Estimates, from a fitted model

Right, the ML-estimated Young's modulus of Ta0.98V0.02C is 574 GPa. CaP6 (Pm-3m) is known to have a room-temperature ML-estimated microhardness of 400 HV.